Calculated results with some random noise added

theta-Al2O3 in C2/m, interstitial H beside N substituting for O / approximate HSE06 / binding energy (positive if they attract) (N_O(+1) + H_i(+1) → N_O–H_i(+2)): -0.15 eV
wurtzite GaN, Li replacing a Ga atom paired with Si in place of one Ga atom / approximate HSE06 / pair binding energy (Li_Ga(0) + Si_Ga(+1) → Li_Ga–Si_Ga(+1)): 0.48 eV
monoclinic HfO2, Si on Hf's site next to a vacancy of O / approximate HSE06 / pair binding energy at total charge 0: 0.87 eV
diamond cubic Si in Fd-3m, nearest-neighbor pair of a carbon interstitial and zinc on the silicon site / approximate HSE06 (remark: Zn_Si–C_i(0) can rearrange into a lower defect; Zn_Si–C_i(0) has rearranged away from the named sites; the host may rearrange around Zn_Si–C_i(0); Zn_Si–C_i can rearrange into a lower defect) / binding energy (positive if they attract) (between neutral defects): 1.78 eV